Crystal & Space group & System & Functional & Remark & Trap level Et − Ev (0/1+) [eV] \\
\hline
AgGaTeSe & Cc & Sr_Ag & ML-HSE06 hybrid DFT & further charges may be stable & 1.29 \\